{"formula": "Sn3IrF3", "sg": "Im-3", "case": "(100) surface", "xc": "ML-r²SCAN+rVV10", "specific surface energy [J/m^2]": 0.53}
{"formula": "1L Bi2Se3/Pd(110) interface", "xc": "ML-r²SCAN+rVV10", "work of separation without relaxation [J/m^2]": 2.29}
{"formula": "ordered Be2ZnSi1.5Sn1.5P6", "sg": "P-1, no. 2", "case": "Hf_P, at the defect's most favorable μ limit", "xc": "ML-r²SCAN with HSE06 band edges", "remark": "further charges may be stable", "formation energy ΔEf with the Fermi level at the center of the bandgap [eV]": 3.77}
{"formula": "CdCl2", "sg": "P6122", "xc": "ML-r²SCAN+rVV10", "remark": "without LO-TO splitting", "highest optical phonon frequency at Γ [1/cm]": 254}
{"formula": "amorphous (K2O)0.307(SiO2)0.379(SrO)0.314", "xc": "ML-r²SCAN+rVV10", "remark": "a learned potential made the glass", "ΔEf [eV per atom]": -2.75}
{"formula": "CrBi7Te7Ru2Au14", "sg": "P4mm, no. 99", "xc": "ML-DFT (r2SCAN)", "predicted bandgap energy [eV]": 0.00}
{"formula": "Y2Ni5Ge3", "sg": "Cmc21, no. 36", "case": "(100) surface", "xc": "ML-DFT (r2SCAN)", "vacuum work function [eV]": 3.99}
{"formula": "C4Sc3", "sg": "I4/mmm", "xc": "ML-DFT (PBEsol)", "ρ(300 K) [μΩ-cm]": 33.3}
{"formula": "HfTiGa3Co4Rh", "sg": "Pm", "xc": "ML-DFT (r2SCAN)", "B0 [GPa]": 168}
{"formula": "C15b GdNi4Mg", "case": "(100) surface", "xc": "ML-DFT (r2SCAN)", "adsorption energy E_ads of H at the r2SCAN level [eV]": -0.84}
{"formula": "amorphous Ta0.48Al0.28Hf0.24O0.84N0.84", "xc": "ML-r²SCAN+rVV10", "remark": "a learned potential made the glass", "ΔEf [eV per atom]": -2.27}
{"formula": "amorphous Si0.77Sc0.18Y0.05O0.962N0.615", "xc": "an ML model of a learned potential", "mass density (ρ) [g/cc]": 2.97}
{"formula": "ThPt5Au2", "sg": "I4/mmm", "case": "(213) surface", "xc": "ML-BEEF-vdW, on RPBE's structures", "H adsorption energy (BEEF-vdW) [eV]": -0.37}
{"formula": "CuSe2(101) (Pnnm)/BaTiSi3O9(11-20) (P-6c2) contact", "xc": "ML-r²SCAN+rVV10 with HSE06 band edges", "remark": "this method failed a lab check", "Schottky barrier Φn [eV]": 1.50}
{"formula": "VRh3(100) (Pm-3m)/MgSc2S4(100) (Fd-3m) contact", "xc": "ML-r²SCAN+rVV10 with HSE06 band edges", "remark": "this method failed a lab check", "Schottky barrier Φn [eV]": 0.44}
{"formula": "Y8Tm12Ge15Pt5", "sg": "C2221, no. 20", "xc": "ML-DFT (r2SCAN)", "elastic shear modulus [GPa]": 54}
{"formula": "Nb3NiBi2Ru3O19", "sg": "Cm, no. 8", "xc": "ML-DFT (r2SCAN)", "effective mass of holes [m_e]": 3.3}
{"formula": "2L-PdTeSe", "xc": "ML-r²SCAN+rVV10", "remark": "this method failed a lab check", "ideal work of separation [J/m^2]": 0.597}
{"formula": "a-SiTaYOx (Si:Ta:Y = 91:5:4)", "xc": "ML-hybrid DFT (HSE06)", "remark": "a learned potential made the glass", "predicted bandgap with tail states [eV]": 5.95}
{"formula": "Cr3O4", "sg": "P21/c", "case": "Cl on O's site", "xc": "ML-hybrid DFT (HSE06)", "remark": "further charges may be stable", "acceptor ionization energy (0/-) [eV]": 2.45}
{"formula": "2L-AsNi2S3", "xc": "ML-r²SCAN+rVV10", "remark": "this method failed a lab check", "ideal work of separation [J/m^2]": 0.492}
{"formula": "HgCd5S6", "sg": "C2/m", "xc": "ML-HSE06+SOC", "effective mass of holes [m_e]": 0.66}
{"formula": "Ti12PdAl3", "sg": "P4/mmm, no. 123", "case": "(001) surface", "xc": "ML-DFT (r2SCAN)", "specific surface energy [J/m^2]": 1.93}
{"formula": "c-BN(001)/Pd interface", "xc": "ML-DFT (r2SCAN)", "interface energy [J/m^2]": 4.03}